Output of a DFT surrogate.

Calculations on LaTe in contact with Si(111), with Y segregation with ML-r2SCAN yield an interface energy of 0.19 J/m².
Calculations on the Sr self-interstitial (Srᵢ) in ordered SrSi₀.₆Ge₀.₄P₂ (space group P1̄) with ML-HSE06 (remark: further charges may be stable) yield a transition level above valence band (+1/0) of 1.61 eV.
With ML-HSE06 + spin-orbit coupling, we obtain for a Ga₀.₈₁₂₅Al₀.₁₈₇₅N/Zn₀.₈₇₅Cd₀.₁₂₅O heterostructure on ZnO(101̄0) (remark: this method failed a lab check) an electron barrier from the first layer into the second of -0.77 eV.
Calculations on CuVO₄ (space group C2/m) with ML-r2SCAN+rVV10 (remark: without LO-TO splitting) yield a highest zone-center phonon frequency of 987 cm-1.
With ML-r2SCAN+rVV10 on a learned potential's paths, we obtain for O migration by the vacancy mechanism in Sn3O4 (space group P21/c) (charge: -2, path: the easiest) a migration barrier of 0.79 eV.
With ML-r2SCAN+rVV10, we obtain for Rb2HgSe (space group Fm-3m) (remark: without LO-TO splitting) a highest zone-center phonon frequency of 124 cm-1.
Calculations on La₃PdAu₂ (space group Cmmm) with ML-r2SCAN yield a shear modulus of 17.6 GPa.
Calculations on Zn₂CGeN₄ (space group Pmn2₁) with ML-r2SCAN+rVV10 yield a shear modulus of 69 GPa.
Calculations on melt-quenched amorphous Hf₀.₅Ta₀.₃₆Nb₀.₁₄O₂.₂₅ with ML-r2SCAN (remark: a learned potential made the glass) yield a static dielectric constant of 19.0.
Calculations on Na₂K₂B₂O₅ (space group Cmcm) with ML-HSE06 yield an estimated band gap of 5.14 eV.
With ML-r2SCAN, we obtain for YAu in contact with ZnO(0001) an interface energy of -4.23 J/m².
Calculations on Pt₅ZnAl₂ (space group Cmmm) with ML-r2SCAN+rVV10 yield a shear modulus of 99 GPa.
With ML-r2SCAN, we obtain for Sc₅Cu₄Au (space group P4/mmm) an estimated band gap of 0.00 eV.
Calculations on C₁₂H₁₆Cl₂N₂Si (space group P1̄) with ML-r2SCAN+rVV10 yield a hole mass of 8.2 m_e.
Calculations on melt-quenched amorphous Si₀.₄₇Al₀.₄₂Ba₀.₁₁O₁.₆₈ with ML-r2SCAN with HSE06's shift (remark: a learned potential made the glass; this method failed a lab check) yield an estimated Tauc gap of 6.38 eV.
With ML-r2SCAN, we obtain for a neutral Ge vacancy in Li4Al3Ge3O12At (space group P-43n) (Ge-rich) a formation energy of 9.75 eV.
With ML-r2SCAN+rVV10, we obtain for melt-quenched amorphous Ag₀.₃₄Ge₀.₃₄S₀.₃₂ (remark: a learned potential made the glass) a formation energy of -0.03 eV/atom.
Calculations on NaCuMnS₂ (space group P3m1) with ML-r2SCAN+rVV10 yield an estimated band gap of 1.42 eV.
Calculations on CsLaO₂(011̄8) (space group R3̄m) with ML-r2SCAN yield a surface energy of 0.41 J/m2.
With ML-r2SCAN+rVV10, we obtain for monolayer HfS2 on Ni(111) a unrelaxed work of separation of 1.34 J/m².
Calculations on ScSi(010)/Zr₃GeO₈(101) with ML-r2SCAN+rVV10 with HSE06 band edges (remark: this method failed a lab check) yield an electron barrier of 1.18 eV.
Calculations on RbAgNpCl₆ (space group P3̄1c) with ML-r2SCAN+rVV10 yield a mean electron effective mass of 40 m_e.
Calculations on monolayer antimonene on Ag(100) with ML-r2SCAN+rVV10 yield a unrelaxed work of separation of 0.89 J/m².
Calculations on MgAg(111)/HgCdO₂(111̄) with ML-r2SCAN+rVV10 with HSE06 band edges (remark: this method failed a lab check) yield an electron barrier of -0.05 eV.
Calculations on melt-quenched amorphous silicon hafnium oxynitride (Si₀.₈₃Hf₀.₁₇O₀.₃₈N₁.₀₈) with ML-r2SCAN with HSE06's shift (remark: a learned potential made the glass; this method failed a lab check) yield an estimated Tauc gap of 3.91 eV.
Calculations on Si₂Ge₃Te₂Pb₃(0001) (space group R3̄m) with ML-r2SCAN yield a surface energy of 0.10 J/m2.
With ML-r2SCAN+rVV10, we obtain for CoAl(110)/CoSi(110) (remark: this method failed a lab check) a work of separation of 3.47 J/m².
Calculations on (Ra,Sm)O_x-inserted amorphous SiO₂/HfO₂ at a cation dose of 3.6×10¹⁴ cm⁻² (50% Ra, 50% Sm) with ML-r2SCAN (remark: a learned potential made the glass; this method failed a lab check; the HfO2 is largely crystalline) yield a threshold shift of -0.831 V.
Calculations on a Ni-on-Li substitution (Ni_Li) in Li₃SbO₄ (lithium orthoantimonate) (space group P2/c) with ML-r2SCAN with HSE06 band edges (remark: further charges may be stable) yield a transition level above valence band (+1/0) of 4.21 eV.
Calculations on an In₀.₀₆₂₅Al₀.₂₅Ga₀.₆₈₇₅As/In₀.₂₅Al₀.₇₅As₀.₃₇₅Sb₀.₆₂₅ heterostructure on In₀.₂₅Al₀.₇₅As(001) with ML-HSE06 + spin-orbit coupling (remark: this method failed a lab check) yield a hole barrier from the first layer into the second of -0.53 eV.
With ML-r2SCAN with HSE06's shift, we obtain for amorphous Hf70Al16Zr9Nb5 oxide (remark: a learned potential made the glass; this method failed a lab check) an estimated Tauc gap of 4.69 eV.
With ML-HSE06, we obtain for Ac2SbCl2F7 (space group R-3) an estimated band gap of 5.17 eV.